Approximate values: calculated results with some random noise added.

In the case of P6/mmm YB2(10-11) on P-3m1 La2O3(0001) (remark: this method failed a lab check: a barrier's change between two metals on one substrate), the p-type barrier height from approximate r²SCAN+rVV10 with HSE06 band edges is 4.52 eV.
We report the approximate r²SCAN+rVV10 with HSE06 band edges band offset CBM(PbI2) − CBM(ZrNI) for the 2D heterostructure PbI2/ZrNI as -0.05 eV.
In approximate r2SCAN, the energy of the interstitial configuration in the interior of the GaN layer, measured from the primary interface site associated with Cu_i at the AlN/GaN(0001) heterointerface (impurity sheet density 2.85×10¹⁴ cm⁻²) is about -0.27 eV.
Entry for gallium interstitial migration in rhombohedral LaAlO3 (R-3c, 1+ charge state): approximate r2SCAN 3D migration barrier = 0.98 eV.
The value we adopt for the approximate HSE06 E_mig within the (0 0 1) plane of copper interstitial migration in wurtzite GaN (P6_3mc, 1+ charge state) is 0.45 eV.
